Estimated by a model fitted to DFT

crystal & space group & case & theory & result \\
\hline
α-Al2O3 & - & nearest-neighbour configuration of the Li-on-Al substitution and Y at a site normally held by Al & ML-predicted HSE06 & pair binding energy for a Fermi level at mid-gap 0.24 eV \\
monoclinic Ga2O3 & - & single Ga interstitial directly beside the Li_Ga substitutional defect & ML-estimated HSE06 & complex binding energy, Li_Ga(0) + Ga_i(+3) → Li_Ga–Ga_i(+3) 2.19 eV \\
bixbyite In2O3 & Ia-3 & nearest-neighbour pair of a single Hf atom replacing In and Na occupying one In site & ML-predicted HSE06 & equilibrium binding energy at the host's own trapped hole's level 0.03 eV \\
C & Fd-3m & Sb on C's site next to interstitial Ni & ML-estimated HSE06 & charge-conserving binding energy for Sb_C(+1) + Ni_i(-1) → Sb_C–Ni_i(0) 2.07 eV \\
periclase (MgO) & - & Cl at a site normally held by O immediately neighbouring Te occupying one O site & surrogate HSE06 & binding energy (positive if they attract) (between neutral defects) 0.25 eV \\
polar orthorhombic HfO2 & - & In_Hf-V_O complex & ML-predicted HSE06 & complex binding energy for total charge -3 0.93 eV \\
beta-silicon nitride & - & interstitial vanadium atom paired with a germanium substitutional on silicon & surrogate HSE06 hybrid DFT & binding energy E$_b$ (neutral pair from neutral constituents, isolated defects minus complex) 0.95 eV \\
α-quartz SiO2 & - & Zr on the Si sublattice and substitutional Ag on the Si site on neighbouring sites & ML-predicted HSE06 & fixed-charge binding energy (q = +1) 0.69 eV \\
In0.5Ga0.5As, with In and Ga in alternate (001) planes (the real alloy is mostly random) & - & Re_In-Fe_i pair & estimated HSE06 & binding energy (positive if they attract) (Fermi level at mid-gap) 0.18 eV \\
zinc-blende ZnTe & - & 1NN complex of a single P atom replacing Te with the O-on-Te substitution & ML-HSE06 & E_B (neutral) 0.09 eV \\
4H-SiC & P63mc & substitutional Ag on the C site paired with a single H interstitial at nearest-neighbour distance & ML-estimated HSE06 & binding energy (positive if they attract) (Ag_C(0) + H_i(-1) → Ag_C–H_i(-1)) 2.3 eV \\
Hf0.5Zr0.5O2 in hafnia's polar orthorhombic form, with Hf and Zr in alternate (001) planes & - & 1NN complex of one Mn atom in place of a host Hf atom with Be at a site normally held by Zr & estimated HSE06 & binding energy (positive if they attract) (Fermi level at mid-gap) 0.03 eV \\
anatase TiO2 & I41/amd & first-neighbour pair formed by one Ca atom in place of a host Ti atom and substitutional N on the O site & ML-estimated HSE06 & binding energy (positive if they attract) (between neutral defects) 2.71 eV \\
ceria (CeO2) & - & nearest-neighbor pair of Mo substituting for Ce and F in place of one O atom & ML-predicted HSE06 & neutral complex dissociation energy 0.56 eV \\
wurtzite AlN & - & As on N's site next to P on Al's site & ML-predicted HSE06 & complex binding energy with E_F at mid-gap 0.88 eV \\
wurtzite ZnO & - & F atom occupying an O site paired with Sb on the Zn site & ML-HSE06 & binding energy associated with F_O(+1) + Sb_Zn(+1) + 2 e⁻ → F_O–Sb_Zn(0) 0.24 eV \\
bulk 2H-WSe2 & - & Zr substituting for W beside Zr substituting for W & ML-HSE06 & binding energy evaluated at mid-gap -0.34 eV \\
wurtzite GaN & P63mc & interstitial Co and the Be_Ga substitutional defect side by side & ML-HSE06 & binding energy for Be_Ga(-1) + Co_i(+1) → Be_Ga–Co_i(0) 1.15 eV \\
zinc-blende GaAs & F-43m & C atom at an interstitial site beside a B_Ga substitution & estimated HSE06 & binding energy of the complex formed via B_Ga(0) + C_i(+2) → B_Ga–C_i(+2) 0.93 eV \\
bulk 2H-MoS2 & - & C on Mo's site next to interstitial Ni & ML-HSE06 & binding energy, neutral complex from neutral partners 1.72 eV \\
monoclinic ZrO2 & P21/c & Si on O's site next to a vacancy of O & surrogate HSE06 & binding energy (positive if they attract) (between neutral defects) 3.33 eV \\
germanium & - & complex of substitutional Ag on the Ge site and Bi occupying one Ge site at nearest-neighbour separation & ML-estimated HSE06 & pair binding energy (Ag_Ge(-2) + Bi_Ge(+1) → Ag_Ge–Bi_Ge(-1)) 0.84 eV \\
rutile SnO2 & - & 1NN complex of a vacancy left by a missing O atom with interstitial Cr & ML-predicted HSE06 & energy lowering upon pairing, v_O(+2) + Cr_i(+2) → v_O–Cr_i(+4) -1.03 eV \\
diamond cubic Si & - & complex formed by C at a substitutional site and vanadium in an interstitial position & ML-estimated HSE06 & complex binding energy for (C$_{\mathrm{Si}}$-vanadium$_{\mathrm{i}}$)$^{+}$ formed from C$_{\mathrm{Si}}^{0}$ + vanadium$_{\mathrm{i}}^{+}$ (positive if bound) 0.08 eV \\